Estimated by a model fitted to DFT

formula  theory  remark  result
I4/mmm ZrAl3(001) on Fd-3m ScNi2(110)  ML-predicted r²SCAN+rVV10  -  separation work 4.1 J/m2
Cmc21 Sr2Nb2O7(010) on P-43m Cu3TaSe4(110)  ML-predicted r²SCAN+rVV10  -  separation work 0.7 J/m2
cubic NaF(100)/rhombohedral BaTiF6(11-20) junction  ML-predicted r²SCAN+rVV10  -  separation work 0.3 J/m2
δ-TaNi3(010)/monoclinic HgCdO2(010) junction  ML-predicted r²SCAN+rVV10  this method failed a lab check: work of separation  separation work 3.3 J/m2
La(111) on SiO2(001) (α-cristobalite structure)  ML-predicted r²SCAN+rVV10  this method failed a lab check: a work of adhesion's change between two substrates  ideal work of separation (W_sep) 3 J/m2
tetragonal Nb3Si(100)/B1 NdSb(100) junction  ML-predicted r²SCAN+rVV10  -  separation work 2 J/m2
tetragonal Mo5Ge3(100)/trigonal SiO2(01-11) junction  ML-predicted r²SCAN+rVV10  this method failed a lab check: work of separation  separation work 1.7 J/m2
NaCl-type InTe(100)/L12 PaIr3(100) junction  ML-predicted r²SCAN+rVV10  -  separation work 2.6 J/m2
3C-Ag(100)/hexagonal InGaO3(0001) junction  ML-predicted r²SCAN+rVV10  this method failed a lab check: work of separation  separation work 0.9 J/m2
body-centered cubic Mo(100)/pyrochlore Bi2Ru2O7(100) junction  ML-predicted r²SCAN+rVV10  -  separation work 3.9 J/m2
hexagonal Ta2GaC(0001)/tetragonal Zr2Ni(211) junction  ML-predicted r²SCAN+rVV10  -  separation work 4.5 J/m2
Fm-3m PtIn2(110) on Fm-3m Ir(110)  ML-predicted r²SCAN+rVV10  -  separation work 3.7 J/m2
P63/mmc WSe2(0001) on P63mc CdSe(0001)B  ML-predicted r²SCAN+rVV10  -  separation work 0.3 J/m2
MgCu2-type ScNi2(111)/orthorhombic perovskite SrNbO3(010) junction  ML-predicted r²SCAN+rVV10  -  separation work 2.7 J/m2
cubic ScPt(111)/hexagonal TaSi2(0001) junction  ML-predicted r²SCAN+rVV10  -  separation work 3.6 J/m2
film of CoAl(110) on Sn-terminated orthorhombic perovskite-type SrSnO3(010)  ML-predicted r²SCAN+rVV10  this method failed a lab check: a work of adhesion's change between two substrates  ideal work of separation (W_sep) 2.1 J/m2
tetragonal Dy2O2Te(103)/tetragonal InGaAs2(100) [zincblende (110)] junction  ML-predicted r²SCAN+rVV10  -  separation work 0.7 J/m2
B2 TbZn(100)/tetragonal BaNb4O6(001) junction  ML-predicted r²SCAN+rVV10  -  separation work 2.4 J/m2
I-42d CdSiAs2(110) on Fm-3m Li2Te(111)  ML-predicted r²SCAN+rVV10  -  separation work 0.3 J/m2
Co(0001) on WB(110) (α-MoB structure)  ML-predicted r²SCAN+rVV10  this method has passed no lab check, and failed one on pairs that react  ideal work of separation (W_sep) 4.3 J/m2
tetragonal BaNb4O6(100)/cubic HfW2(100) junction  ML-predicted r²SCAN+rVV10  -  separation work 3.6 J/m2
tetragonal ZrAl3(001)/orthorhombic CoB(210) junction  ML-predicted r²SCAN+rVV10  -  separation work 3.9 J/m2
Pm-3m CoAl(110) on Fm-3m YP(100)  ML-predicted r²SCAN+rVV10  -  separation work 1.9 J/m2
cubic Laves phase NdMg2(111)/1T-PtTe2(0001) junction  ML-predicted r²SCAN+rVV10  -  separation work 1.8 J/m2
Fm-3m Li2S(110) on P21/m Bi2In4S9(100)  ML-predicted r²SCAN+rVV10  -  separation work 0.5 J/m2
cubic HoTl(100)/cubic PbSe(100) junction  ML-predicted r²SCAN+rVV10  this method failed a lab check: work of separation  separation work 1.9 J/m2
orthorhombic CrB(010)/tetragonal Sn(110) junction  ML-predicted r²SCAN+rVV10  -  separation work 3.1 J/m2
tetragonal Ta2Si(112)/3C-Ag(111) junction  ML-predicted r²SCAN+rVV10  -  separation work 2.6 J/m2
ζ-Fe2N-type W2C(010)/cubic LaZn(100) junction  ML-predicted r²SCAN+rVV10  -  separation work 3.7 J/m2
rhombohedral Ba2NF(01-12)/rhombohedral KErS2(0001) junction  ML-predicted r²SCAN+rVV10  -  separation work 1.4 J/m2
P4/mmm MnPt(101) on P63/mmc Co(0001)  ML-predicted r²SCAN+rVV10  -  separation work 4 J/m2
Imm2 Cu2GeTe3(010) on I41/amd TiO2(101)  ML-predicted r²SCAN+rVV10  this method failed a lab check: work of separation  separation work 0.3 J/m2